Within ML-r²SCAN+rVV10 with HSE06 band edges, a film of NdTe(100) on monoclinic HfO₂(10-1) (remark: this method failed a lab check; 4f levels left out) is found to have a Schottky barrier Φn of 1.0 eV.

Cmcm TiSi2(010) on Pa-3 RuS2(100) was studied in ML-r²SCAN+rVV10 with HSE06 band edges (remark: this method failed a lab check), where its Schottky barrier Φn equals 0.1 eV.